Predictions of a model fitted to DFT for materials that may not exist (not calculations):

Calculations on the (103) surface plane of dicalcium cuprate [#71] (from the bulk band edges) with ML-DFT (r2SCAN) yield an ionization potential of 4.09 eV. Calculations on the (10-1) surface plane of double perovskite TaInCa2O6 (from the bulk band edges) with ML-hybrid DFT (HSE06) yield an ionization potential of 7.55 eV.